compound  symmetry  system  method  remark  result
Nb3VTiHfO8N4  P21  (1 0 0)-oriented surface  ML-r²SCAN  -  surface energy 1.22 J/m²
GaN channel with an amorphous GaTmO3 dielectric  -  -  ML-r2SCAN with hybrid band edges  a learned potential made the glass; this method failed a lab check; 4f levels left out  electron barrier 0.97 eV
RuPd3B  Immm  -  ML-r²SCAN  -  bulk modulus 203 GPa
Cu(001) bonded to PbF2(110) (fluorite type)  -  -  ML-r2SCAN+rVV10  this method failed a lab check  work of separation 0.60 J/m²
Ge2Te3  R-3  (0001)-oriented surface  ML-r2SCAN+rVV10  -  ionization potential 5.46 eV
Si16S31  P1  -  ML-r²SCAN  -  shear modulus 12.1 GPa
sodium arsenide  P63/mmc  -  ML-r2SCAN+rVV10  -  bulk modulus 25.2 GPa
PbSn0.75Ti0.25O3/SrZr0.25Ti0.75O3, coherently strained to (001)-oriented BaTiO3  -  -  an ML model of a dielectric-dependent hybrid + spin-orbit coupling  this method failed a lab check  electron barrier from the first layer into the second -0.30 eV
1L-PdSe2 contacted by Rh(111)  -  -  ML-r2SCAN+rVV10  -  unrelaxed work of separation 2.66 J/m²
Mg4Ba4TeSe7  C2/m  -  ML-r²SCAN  -  bulk modulus 41.3 GPa
amorphous Ta0.9Tb0.1O2.4 on monolayer WSe2  -  -  ML-r2SCAN with hybrid band edges  a learned potential made the glass; this method failed a lab check; 4f levels left out  electron barrier 0.40 eV
SnZnRu4Ta2  R-3m  (0001)-oriented surface  ML-r²SCAN  -  work function 4.43 eV
Ir2Y6Ge  Immm  (0 1 0)-oriented surface  ML-r²SCAN  -  surface energy 1.07 J/m²
PdCoSr2O4  Pc  -  ML-r2SCAN+U  -  energy of formation -1.99 eV per atom
Ag2V4O11  C2/m  neutral O vacancy, O-rich  ML-r²SCAN  -  defect formation energy 1.83 eV
V(110) on Ga2O3(100) (β-gallia structure)  -  -  ML-r2SCAN+rVV10  this method failed a lab check  work of separation 2.25 J/m²